Surrogate-model predictions

crystal  symmetry  system  theory  diffusion barrier [eV]
AlAs  F-43m  oxygen migration by the interstitial mechanism, zinc-blende, charge 0  surrogate HSE06  2.2